Rough figures, taken from calculations and perturbed at random

crystal; symmetry; system; functional; remark; result
rock-salt MgO; Fm-3m; C hopping between interstitial positions, 4+ charge state; approximate hybrid DFT (HSE06); -; 3D migration energy barrier E_m 2.57 eV
c-Si; -; pair made of substitutional Te and interstitial Si; approximate hybrid DFT (HSE06); the host may rearrange around Te_Si–Si_i(0); association energy (> 0 is attractive) for neutral pair from neutral constituents 2.57 eV
zinc-blende GaP; F-43m; Zr hopping between interstitial positions, neutral charge state, unpaired electrons: 2; approximate hybrid DFT (HSE06); -; 3D migration energy barrier E_m 1.57 eV
ordered Hf0.5Zr0.5O2; Pc; N-for-O substitution, alloy in an ordered configuration; approximate hybrid DFT (HSE06); -; charge-state transition level (+2/+1) referenced to the VBM 2.35 eV
alpha-Al2O3; -; pair made of a C-for-O substitution and Cu at an interstitial site; approximate hybrid DFT (HSE06); a level of C_O–Cu_i may be missing; charge-state transition level (0/−1) referenced to the VBM 4.79 eV
zinc-blende ZnTe; F-43m; diffusion of the Sn_Zn-V_Zn complex, neutral charge state; approximate hybrid DFT (HSE06); -; 3D migration energy barrier E_m 1.68 eV
m-HfO2; -; pair made of a C-for-O substitution and a Ta-for-Hf substitution; approximate hybrid DFT (HSE06); -; association energy (> 0 is attractive) for (C_O–Ta_Hf)^•••• formed from C_O^••• + Ta_Hf^• -0.42 eV
wurtzite AlN; P63mc; Be on Al's site next to Ge on Al's site; approximate hybrid DFT (HSE06); -; charge-state transition level (0/−2) referenced to the VBM 4.86 eV
CuAu-I ordered InGaAs2; P-4m2; vacancy of As next to a vacancy of In, an ordered alloy; approximate hybrid DFT (HSE06); v_In can rearrange into a lower defect; association energy (> 0 is attractive) for neutral pair from neutral constituents 2.15 eV
rhombohedral YOF; R-3m; Li hopping between interstitial positions, 1+ charge state; approximate DFT (r2SCAN); The lowest form's or the saddle's largest moves, in the smaller cell and then in HSE06, add up to over 0.8 Å, so HSE06's value is less sure; migration energy for two-dimensional diffusion in the (0 0 1) plane 1.63 eV
wurtzite ZnO; P6_3mc; pair made of an O-site vacancy and a Zn-site vacancy; approximate hybrid DFT (HSE06); -; charge-state transition level (+2/+1) referenced to the VBM 0.2 eV
c-In2O3; -; pair made of a N-for-O substitution and a Zr-for-In substitution; approximate hybrid DFT (HSE06); -; association energy (> 0 is attractive) for E_F at the CBM 0.28 eV
cuprite Cu2O; -; pair made of a N-for-O substitution and a Cu-site vacancy; approximate hybrid DFT (HSE06); the host may rearrange around v_Cu(0); association energy (> 0 is attractive) for (N_O–V_Cu)^× formed from N_O^× + V_Cu^× 0.33 eV
zinc-blende GaAs; F-43m; Te on As's site next to a vacancy of Ga; approximate hybrid DFT (HSE06); v_Ga can rearrange into a lower defect; association energy (> 0 is attractive) for (Te_As–V_Ga)^× formed from Te_As^• + V_Ga′ 1.23 eV
wurtzite GaN; -; pair made of a Ca-for-Ga substitution and F at an interstitial site; approximate hybrid DFT (HSE06); "Ca_Ga–F_i can rearrange into a lower defect; F_i can rearrange into a lower defect"; association energy (> 0 is attractive) for (Ca_Ga–F_i)′ formed from Ca_Ga′ + F_i^× 0.78 eV
alpha-quartz SiO2; P3221; Mg on Si's site next to Mg on Si's site; approximate hybrid DFT (HSE06); "Mg_Si–Mg_Si(-4) may not be converged; Mg_Si–Mg_Si can rearrange into a lower defect"; association energy (> 0 is attractive) for (Mg_Si–Mg_Si)′′′′ formed from Mg_Si′′ + Mg_Si′′ -2.68 eV
beta-Si3N4; P6_3/m; pair made of a C-for-N substitution and a P-for-Si substitution; approximate hybrid DFT (HSE06); -; association energy (> 0 is attractive) for (C_N–P_Si)^• formed from C_N^× + P_Si^• 0.04 eV
monoclinic ZrO2; P2_1/c; Ta hopping between interstitial positions, 5+ charge state; approximate DFT (r2SCAN); The lowest form's or the saddle's largest moves, in the smaller cell and then in HSE06, add up to over 0.8 Å, so HSE06's value is less sure; migration barrier E_m in the [1 0 1] direction 1.8 eV
cubic InP; F-43m; pair made of a Sn-for-In substitution and a P-site vacancy; approximate hybrid DFT (HSE06); at or just beyond a band edge in HSE06; charge-state transition level (0/−1) referenced to the VBM 1.82 eV
zircon (ZrSiO4); -; pair made of an Al-for-Si substitution and an O-site vacancy; approximate hybrid DFT (HSE06); -; association energy (> 0 is attractive) for E_F at midgap 1.31 eV
ordered crystalline InGaZnO4; P2/m; vanadium hopping between interstitial positions, 4+ charge state, unpaired electrons: 1; approximate DFT (r2SCAN); In r2SCAN a form with the displaced host atom further from the guest, or the host further rearranged, lies up to 0.4 eV below the lowest compact form; migration barrier E_m in the [0 1 0] direction 1.37 eV
anatase TiO2; I4_1/amd; Mg hopping between interstitial positions, 2+ charge state; approximate DFT (r2SCAN); -; 3D migration energy barrier E_m 0.8 eV
diamond (C); -; pair made of substitutional Be and substitutional Mg; approximate hybrid DFT (HSE06); -; charge-state transition level (0/−1) referenced to the VBM 2.89 eV
4H-SiC; P6_3mc; pair made of a Si-site vacancy and F at an interstitial site; approximate hybrid DFT (HSE06); "v_Si–F_i can rearrange into a lower defect; v_Si can rearrange into a lower defect"; association energy (> 0 is attractive) for E_F at midgap 3.71 eV
Si2N2O; Cmc21; C on N's site next to C on N's site; approximate hybrid DFT (HSE06); -; charge-state transition level (+2/0) referenced to the VBM 0.71 eV
2H-WSe2; -; pair made of a P-for-Se substitution and H at an interstitial site; approximate hybrid DFT (HSE06); -; association energy (> 0 is attractive) for E_F at the CBM 1.24 eV
2H-WS2; -; pair made of a Cl-for-S substitution and an O-for-S substitution; approximate hybrid DFT (HSE06); at or just beyond a band edge in HSE06; charge-state transition level (0/−1) referenced to the VBM 1.16 eV